Sr6Ag(CP2)2P3 (P21212) by ML-r²SCAN => mh* 1.48 m_0
Ca₅GeMg₂O₁₂Ti (P3) by ML-r²SCAN => mh* 7.1 m_0
AuAlS2 (P2/c) by ML-r²SCAN => mh* 0.43 m_0
Ca₂MoO₆Ta (C2/m) by ML-r²SCAN+U => mh* 4.3 m_0
AgAsCs₄CuLi (Cmcm) by ML-r²SCAN+rVV10 => mh* 1.82 m_0
Mn12H12C4N3O (Pbcn) by ML-r²SCAN => mh* 4.3 m_0
Br₂Fe₂S (Pc) by ML-r²SCAN+rVV10 => mh* 11.5 m_0
B₃Cd₄O₁₀Y (Cm) by ML-r²SCAN+rVV10 => mh* 2.99 m_0
AsCaCsS₄ (P2₁/m) by ML-r²SCAN+rVV10 => mh* 1.38 m_0
S₃SeSr₂ (P2₁/c) by ML-r²SCAN+rVV10 => mh* 1.43 m_0
Ba2Eu2MgPtO8 (Pnma) by ML-r²SCAN => mh* 5.5 m_0
AlCaN₃Ti (Cc) by ML-r²SCAN => mh* 1.76 m_0
Al₂MnS₂Se₂ (C2) by ML-r²SCAN => mh* 3.4 m_0
CsRb2LuF6 (I4/m) by ML-r²SCAN => mh* 9.8 m_0
ScInO3 (R3c) by ML-r²SCAN+rVV10, averaged at 300 K => average hole effective mass 3.3 m_0
fresnoite-type O₈Tl₂V₃ by ML-r²SCAN+rVV10 => mh* 8.7 m_0
BrNO₁₄V₂Zn₄ (P1) by ML-r²SCAN => mh* 8.2 m_0
O₂Sr (I4/mmm) by ML-r²SCAN, averaged at 300 K, over all directions => average hole effective mass 2.40 m_0
AgBiO₅Sr₂ (Immm) by ML-r²SCAN => mh* 1.34 m_0
Be₃O₅Si (P2₁) by ML-r²SCAN => mh* 3.6 m_0
C4H3N3O4 (P21/c) by ML-r²SCAN+rVV10 => mh* 6.5 m_0
AlCdGeInN₄ (Pc) by ML-r²SCAN => mh* 1.49 m_0
CuInSTe (I2₁2₁2₁) by ML-HSE06 with spin-orbit coupling where it matters, averaged at 300 K, over all directions => HSE06 mean hole effective mass mh* 0.57 m_0
ClIn₃O₄ (Cc) by ML-r²SCAN => mh* 5.1 m_0
Li2FeIn(V2O7)2 (P1) by ML-r²SCAN+U => mh* 10.4 m_0
Ba3Ti2O7 (I4/mmm) by ML-r²SCAN => mh* 2.63 m_0
BiGa₇S₁₀Se₁₀ (Cm) by ML-r²SCAN => mh* 2.40 m_0
F₂I₄InKU (P2₁/c) by ML-r²SCAN+rVV10 => mh* 2.13 m_0
BiInO₃ (Pnma) by ML-r²SCAN => mh* 2.12 m_0
Br₃HgNa (Pnma) by ML-r²SCAN+rVV10 => mh* 2.35 m_0
As₂CrH₂NaO₁₀V (P1) by ML-r²SCAN+U => mh* 5.8 m_0
Cr₄CuO₃₂P₈V₃ (P2/c) by ML-r²SCAN => mh* 17.1 m_0